Machine-learning estimates, not calculations

compound; system; method; E_bind ((Na_Si-vanadium_Si)⁻ formed from Na_Si⁻ + vanadium_Si⁰, positive if bound) [eV]
Si; substitutional vanadium impurity complexed with a substitutional Na impurity; ML-HSE06; 1.17